Estimates for ideal, clean interfaces

rubidium iodide (100) grown on Sr3P2O8(01-15) by ML-r2SCAN+rVV10 -> W_sep 0.54 J/m2
Pt2B(0001) grown on trinickel silicide (100) by ML-r2SCAN+rVV10 -> W_sep 4.48 J/m2
Ti4O5(001) grown on indium(I) bromide (010) by ML-r2SCAN+rVV10 (remark: this method failed a lab check: work of separation) -> W_sep 0.7 J/m2
R-3c Ni3C(10-14) on P63/mmc InGaO3(10-12) by ML-r2SCAN+rVV10 (remark: this method failed a lab check: work of separation) -> W_sep 1.98 J/m2
molybdenum phosphide (10-11) grown on YPt2(110) by ML-r2SCAN+rVV10 -> W_sep 3.21 J/m2
Pnnm Ti2Se(110) on Pnma Pt2Ge3(100) by ML-r2SCAN+rVV10 -> W_sep 3.47 J/m2
I4/mmm Gd2BiO2(103) on P212121 BaGeO3(001) by ML-r2SCAN+rVV10 (remark: this method failed a lab check: work of separation) -> W_sep 1.16 J/m2
RbLuO2(0001) grown on Ca3SiO(110) by ML-r2SCAN+rVV10 -> W_sep 0.24 J/m2